Estimated by a model fitted to DFT

At the ML-estimated r2SCAN+rVV10 level, the Sb2Te (0001) (P-3m1)/Pd3B (001) (Pnma) interface shows a work of separation W_sep of 1.5 J/m².